Machine-learning estimates, not calculations

4H-SiC, palladium–oxygen defect pair (Pd_Si–O_i) / ML-HSE / binding energy (positive if they attract) (Pd_Si(0) + O_i(0) → Pd_Si–O_i(0)): 1 eV